Estimated by a model fitted to DFT

a cubic praseodymium hexaboride (111)/monoclinic Ni₃Sn₄(100) stack was studied in ML-predicted r2SCAN+rVV10, where its W_sep equals 2.13 J/m2.
a hexagonal boron nitride (0001)/tetragonal thallium indium diselenide (211) stack was studied in ML-predicted r2SCAN+rVV10, where its W_sep equals 0.28 J/m2.
an orthorhombic Pd₃B(010)/cubic zinc sulfide (110) stack was studied in ML-predicted r2SCAN+rVV10 (remark: this method failed a lab check: work of separation), where its W_sep equals 1.18 J/m2.
the tungsten(110)–molybdenum monoboride (110) interface was studied in ML-predicted r2SCAN+rVV10 (remark: this method has passed no lab check, and failed one on pairs that react), where its W_sep equals 4.73 J/m2.
a cubic Pd₁₃Te₃(100)/orthorhombic Te₂SO₇(010) stack was studied in ML-predicted r2SCAN+rVV10 (remark: this method failed a lab check: work of separation), where its W_sep equals 0.43 J/m2.
a D03 triiron aluminide (100)/pyrite-type copper disulfide (100) stack was studied in ML-predicted r2SCAN+rVV10, where its W_sep equals 3.99 J/m2.
the copper(111)–calcium oxide (110) interface was studied in ML-predicted r2SCAN+rVV10 (remark: this method failed a lab check: a work of adhesion's change between two substrates), where its W_sep equals 1.42 J/m2.
the iron(110)–TaN-terminated ditantalum nitride (112̄1) interface was studied in ML-predicted r2SCAN+rVV10 (remark: this method has passed no lab check, and failed one on pairs that react), where its W_sep equals 4.19 J/m2.
Within ML-predicted r2SCAN+rVV10, a cubic FeNi₃(110)/cubic TmAu(111) stack is found to have a W_sep of 3.29 J/m2.
a L12 ScRh₃(100)/rhombohedral Ti₅Al₂C₃(0001) stack was studied in ML-predicted r2SCAN+rVV10, where its W_sep equals 5.89 J/m2.
Within ML-predicted r2SCAN+rVV10, a tetragonal copper aluminum disulfide (110)/hexagonal lanthanum fluoride selenide (0001) stack is found to have a W_sep of 1.05 J/m2.
Within ML-predicted r2SCAN+rVV10, a rhombohedral MgPdF₆(0001)/rhombohedral gallium oxide (0001) stack is found to have a W_sep of 1.02 J/m2.